Surrogate-model predictions

Pd (100)/NiMnSb (110) interface; ML-r2SCAN+rVV10; work of separation (WoS): 3.61 J m-2
Sr$_{3}$Sn$_{2}$O$_{7}$ (100)/BaMoO$_{4}$ (001) interface; ML-r2SCAN+rVV10; work of separation (WoS): 0.85 J m-2
F-43m CdTe(100) on I4/mmm Ca4Sb2O(001); ML-r2SCAN+rVV10; work of separation (WoS): 0.7 J m-2
WN (0001)/MoN (11-20) interface; ML-r2SCAN+rVV10; work of separation (WoS): 5.05 J m-2
I41/amd BaCu2O2(001) on Pnma SrSnO3(010); ML-r2SCAN+rVV10; work of separation (WoS): 2.65 J m-2
Au (111)/Na$_{2}$S (110) interface; ML-r2SCAN+rVV10 (remark: this method failed a lab check: work of separation); work of separation (WoS): 0.85 J m-2
Pt$_{3}$Si (11-1)/Bi$_{2}$Se$_{3}$ (0001) interface; ML-r2SCAN+rVV10 (remark: this method failed a lab check: work of separation); work of separation (WoS): 0.87 J m-2
Pb(001) on VSi2(0001) (C40 structure); ML-r2SCAN+rVV10 (remark: this method has passed no lab check, and failed one on pairs that react); interfacial cleavage energy: 1.38 J m-2
P63/mmc AuSn(10-10) on I4/mmm VNi3(101); ML-r2SCAN+rVV10; work of separation (WoS): 3.18 J m-2
P-3m1 Sc2C(01-11) on P63mc PbI2(0001); ML-r2SCAN+rVV10 (remark: this method failed a lab check: work of separation); work of separation (WoS): 1 J m-2
Co$_{2}$AlSi$_{2}$ (01-11)/AlGaN$_{2}$ (010) [wurtzite (10-10)] interface; ML-r2SCAN+rVV10 (remark: this method failed a lab check: work of separation); work of separation (WoS): 2.05 J m-2
Pb(111) on TiSi2(010) (C54 structure); ML-r2SCAN+rVV10 (remark: this method has passed no lab check, and failed one on pairs that react); interfacial cleavage energy: 1.26 J m-2